Estimated by a model fitted to DFT

According to ML-predicted r2SCAN+rVV10, the orthorhombic CrB (010)/orthorhombic SrH2 (100) interface (remark: this method failed a lab check: work of separation) has a work of separation of 1.9 J/m². At the ML-predicted r2SCAN+rVV10 level, the CsCl-type ThTe (110)/L12 HfIr3 (111) interface shows a work of separation of 3.2 J/m². According to ML-predicted r2SCAN+rVV10, the hexagonal Hf (0001)/tetragonal CuGaSe2 (101) interface (remark: this method failed a lab check: work of separation) has a work of separation of 2.5 J/m². At the ML-predicted r2SCAN+rVV10 level, the orthorhombic SrCaSi (001)/orthorhombic BiF3 (101) interface shows a work of separation of 2.5 J/m².